Machine-learning estimates, not calculations

Y2O3 (Ia-3), S migration by the vacancy mechanism, bixbyite, on O's site, paired with a vacancy of O, charge 0; ML-estimated HSE06; kinetic barrier to long-range diffusion: 2.93 eV
zinc-blende GaP, interstitial Ta [+1]; ML-estimated r2SCAN; kinetic barrier to long-range diffusion: 1.61 eV
NiSi2 (Fm-3m), H_int, fluorite-type; surrogate r2SCAN; migration barrier: 0.51 eV
hafnon, HfSiO4, interstitial B atoms carrying total charge +1; ML-estimated HSE06; diffusion barrier: 1.29 eV
ZrN (Fm-3m), Br on the N site paired with a N vacancy, rock-salt; estimated r2SCAN; migration barrier: 3.76 eV
Pt (Fm-3m), vacancy-mediated Sr diffusion, fcc, on Pt's site, paired with a vacancy of Pt; ML-estimated r2SCAN; migration enthalpy: 1.97 eV
HfZrO4 (Pc), Ga atom at an interstitial site with charge -1, ordered ferroelectric; ML-estimated r2SCAN; kinetic barrier to long-range diffusion: 1.25 eV
monoclinic HfO2, In on Hf moving with a neighbouring V_Hf carrying total charge -5; ML-r2SCAN; long-range migration barrier: 2.44 eV
TiO2 (P42/mnm), vanadium migration by the interstitial mechanism, rutile, charge +3; estimated r2SCAN meta-GGA; migration barrier: 1.1 eV
germanium, Ti_Ge with a neighbouring V_Ge carrying total charge -2; estimated r2SCAN; activation energy for migration: 1.21 eV
SiC, mobile interstitial Lu with charge +1, 4H; ML-estimated HSE06; rate-limiting migration barrier: 2.18 eV
C (Fd-3m), vanadium migration by the vacancy mechanism, diamond-cubic, on C's site, paired with a vacancy of C, charge 0; ML-predicted r2SCAN; migration barrier: 7.93 eV